Predictions of a model fitted to DFT for real and hypothetical materials (not simulated directly):

LiSrN (P42/mmc), Sr on Li's site | ML-r2SCAN with HSE06 band edges (remark: further charges may be stable) | transition level above valence band (+1/0): 1.29 eV
orthorhombic ordered In0.5Al0.5N (Pmc21), vacant N site (Va_N) | ML-HSE06 hybrid DFT (remark: further charges may be stable) | transition level above valence band (+1/0): 2.51 eV
rhombohedral Rb3Ag3As2 (R-3m), Ba substitutional on Ag (Ba_Ag) | ML-HSE06 hybrid DFT (remark: further charges may be stable) | transition level above valence band (+1/0): 1.60 eV
tetragonal LiIn3Sb2Te2 (P-4m2), F substitutional on Te (F_Te) | ML-HSE06 hybrid DFT (remark: further charges may be stable) | transition level above valence band (+1/0): 0.73 eV